Al₉Co₂Ac (space group P6/mmm); ML-DFT-r2SCAN; resistivity times mean free path along best axis: 26 ×10⁻¹⁶ Ω m²
Pd₂NaB₂ (space group Fddd); ML-DFT-r2SCAN; resistivity times mean free path: 19 ×10⁻¹⁶ Ω m²
AgMoAtWO₈ (space group P6₃); ML-r²SCAN+U shifted to the HSE06 gap; birefringence at 589 nm: 0.3
NiLa₆Sb₂ (space group P-62m); ML-r²SCAN+rVV10; mean sound speed: 2.1 km/s
LaBi6SbS12 (space group P21/m), at 300 K; ML-DFT-r2SCAN; lattice thermal conductivity (c): 0.6 W/(m K)
C₅H₄ClYS (space group Fdd2); ML-r²SCAN+rVV10 shifted to the HSE06 gap; birefringence at long wavelengths: 0.20
WZnSrBaO₆ (space group F-43m); ML-DFT-r2SCAN; vibrational free energy (298 K): 18 meV/atom
Mg2Al2Zn11Se16 (space group Cmc21), Fe on Mg's site; ML-r²SCAN with HSE06 band edges (remark: further charges may be stable); transition level below conduction band (+1/0): 2.0 eV
C₆H₉FN₂O₂ (space group C2/c); ML-r²SCAN+rVV10; hole density of states mass: 9 m_e
Ho₄SiGeS₁₀ (space group Pc); ML-DFT-r2SCAN; total infrared intensity: 6921 km/mol
TlTi2O5 (space group Pmmn); ML-DFT-HSE06; estimated least direct gap: 2.1 eV
Yb₄₄YB₉₀ (space group C2/m); ML-DFT-r2SCAN; volume: 12 Å³/atom
Bi₄Ti₂Sr₃ (space group P2₁/c); ML-r²SCAN+rVV10; vibrational free energy (600 K): -232 meV/atom
AgCu₂Lu₂ (space group P4/mbm); ML-DFT-r2SCAN; reflectance (650 nm): 69 %
ordered Y₂Mg₁.₅Zn₁.₅Pt (space group Pmn2₁); ML-DFT-r2SCAN; interband ε2 (0.5 eV): 94
NiPdAg2 (space group R3m); ML-DFT-r2SCAN; cohesive energy: 3.5 eV/atom
CuCo8 (space group I4/mmm); ML-DFT-r2SCAN; volume: 11 Å³/atom
Mg₅Al₂Nb₄ (space group P2/m); ML-DFT-r2SCAN; absorption of a small sphere in water (400 to 700 nm): 14 μm²/μm³
KCrMo2O8 (space group P-1); ML-r²SCAN+U shifted to the HSE06 gap; refractive index at long wavelengths: 2.0
Si/SiGe (Ge content 65.625%) heterojunction, strained to Ge (110); ML-HSE06 + SOC; estimated second layer's gap: 0.9 eV
CuZn2O3 (space group P-4m2); ML-DFT-r2SCAN; widest phonon gap: 26 cm-1
Ir2PdAl2 (space group I4/m); ML-DFT-r2SCAN; interband ε2 (2 eV): 19
In₀.₅₆₂₅Ga₀.₄₃₇₅As₀.₅P₀.₅/AlGaAs (Al content 68.75%) heterojunction, strained to MgSe (110); ML-HSE06 + SOC; estimated second layer's gap: 1.5 eV
Al₃Li₄Mn (space group I4/mmm); ML-DFT-r2SCAN; log moment slope with log volume: 0.5